At the ML-r2SCAN+rVV10 with HSE06 band edges level, the Mg2Ge(110) [Fm-3m]/CaBr2(110) [Pnnm] heterointerface shows a valence-band offset (Mg2Ge minus CaBr2) of 4.07 eV.
At the ML-r²SCAN level, FeRuIrGe (P4/nmm, No. 129) (remark: without LO-TO splitting) shows a highest-frequency Γ mode without LO–TO splitting of 257 cm-1.
At the ML-r2SCAN+rVV10 with HSE06 band edges level, a TiW(110) [Fd-3m] [bcc (110)] contact on Ca2Ge(011) [Pnma] (remark: this method failed a lab check) shows a Schottky barrier height for electrons of 0.34 eV.
According to ML-r2SCAN+U and HSE06, CuNi2SeO6 (P1, No. 1) has a static k value of 11.1.
According to ML-r2SCAN+rVV10, the ZrHfSe4 bilayer (remark: this method failed a lab check) has a work of separation of 0.285 J/m2.
At the ML-r²SCAN level, Ba6In9Ru2O22 (Pnma) shows an estimated energy gap of 0.33 eV.
According to ML-r²SCAN, TaSiFe (I4mm, No. 107) has a plasma frequency ω_p of 3.19 eV.
At the ML-r²SCAN level, amorphous Co63Ta13Hf12Nb12 alloy (at.%) (remark: a learned potential made the glass) shows a formation energy per atom (E_form) of 0.00 eV/atom.
At the ML-r²SCAN level, Rb4La4HfOsTa6O28 (Cm, No. 8) shows a ΔE_f of -3.04 eV/atom.
According to ML-r2SCAN+rVV10, a-(Ta2O5)0.472(ZnO)0.4(B2O3)0.128 (remark: a learned potential made the glass) has a Young's modulus of 87 GPa.
At the ML-HSE06 with spin-orbit coupling where it matters, averaged at 300 K, over all directions level, FrFeSe2 (C2/c, No. 15) shows an average hole effective mass (HSE06) of 1.31 m_e.
At the ML-r²SCAN level, PdBi2 (Pa-3, No. 205) shows a plasma frequency ω_p of 3.93 eV.
At the ML-r²SCAN level, SrMg5MnIr3 (P-62m, No. 189) shows an estimated energy gap of 0.00 eV.
According to ML-r2SCAN+rVV10, a VN(100) contact to ML MoS2 has a work per unit area to rigidly separate the interface of 0.68 J/m2.
According to ML-r²SCAN, Mn35Al5Co2Ni6 (P-1, No. 2) has a ΔE_f of -0.10 eV/atom.
At the ML-r²SCAN level, La2AgAu3Zn4 (P-4m2, No. 115) shows a modulus of rigidity of 15.1 GPa.
At the ML-r²SCAN level, Sc2FeC2 (R3m, No. 160) shows a r2SCAN plasma frequency of 1.92 eV.
According to ML-r2SCAN+rVV10, amorphous Al56Y27Hf17 oxide (remark: a learned potential made the glass) has a density (d) of 5.05 g/cm³.
At the ML-r2SCAN+rVV10 level, LaHfSbO5 (P-1, No. 2) shows a modulus of rigidity of 44.7 GPa.
According to ML-r2SCAN+rVV10, Sr3ScP3 (P21/c) (at 300 K) has a κ_lat without phonon-isotope scattering of 1.62 W m-1 K-1.
According to ML-r2SCAN+rVV10, a film of TiAl(110) [P4/mmm] on Bi12SiO20(110) [I23] (remark: this method failed a lab check) has a work of separation of 2.76 J/m2.
According to ML-r2SCAN+rVV10 with HSE06 band edges, Ir(001)/scheelite-structured PbWO4(001) has a Schottky barrier height for electrons of 2.06 eV.
At the ML-r2SCAN+rVV10 level, Rb2ScCrSe4 (P2/m, No. 10) shows an estimated energy gap of 1.14 eV.
According to ML-RPBE, a (100)-oriented Y2Zr3Ru4 surface (P2_1/c, No. 14) has a DFT-RPBE CO adsorption energy of -2.01 eV.